# Approximate values from a learned model for known or invented materials (not simulated directly)

formula & space group & functional & resistivity ρ at 300 K [μΩ·cm] \\
\hline
Al1 B5 Ta3 & R32, no. 155 & ML-PBEsol & 14 \\
EuPdIn2 & Cmcm & ML-PBEsol & 22 \\